Within ML-r2SCAN, orthorhombic MnV₆Te [Amm2] is found to have a shear modulus of 63 GPa.
Within ML-r2SCAN+U, monoclinic NpPuNa₂K₂Br₈O₄ [C2/m] is found to have a shear modulus of 6.7 GPa.
Within ML-r2SCAN, LaTi6Sc [P4/mmm] is found to have a shear modulus of 29.4 GPa.
Within ML-r2SCAN+rVV10, orthorhombic MoGa₃N₄ [Pmn2₁] is found to have a shear modulus of 80 GPa.
rhombohedral Ni₂Ag₃Zr₂ [R3m] was studied in ML-r2SCAN, where its shear modulus equals 42.7 GPa.
orthorhombic Au₂O₃ [Imm2] was studied in ML-r2SCAN, where its shear modulus equals 35.6 GPa.
LaIn2Ga2 [P-3m1] was studied in ML-r2SCAN, where its shear modulus equals 20.9 GPa.
Within ML-r2SCAN+rVV10, olivine-type MgLiAsO₄ is found to have a shear modulus of 57 GPa.
Sc3Co2Sn3 [Cmcm] was studied in ML-r2SCAN, where its shear modulus equals 48.2 GPa.
Hf5Sn4 [P63/mcm] was studied in ML-r2SCAN+rVV10, where its shear modulus equals 71 GPa.
Within ML-r2SCAN, monoclinic LuLaO₃ [Cm] is found to have a shear modulus of 56 GPa.
rhombohedral TmAgTe₂ [R-3m] was studied in ML-r2SCAN+rVV10, where its shear modulus equals 18.8 GPa.
Within ML-r2SCAN, orthorhombic Al₆LaCa₅ [Cmmm] is found to have a shear modulus of 28.7 GPa.
Within ML-r2SCAN+U, InCuNi5Ag2O10 [P2/m] is found to have a shear modulus of 44.2 GPa.
Within ML-r2SCAN, OsSb2Se [P21/c] is found to have a shear modulus of 67 GPa.
Within ML-r2SCAN+rVV10, NaIn5Te8 [P-4] is found to have a shear modulus of 11.3 GPa.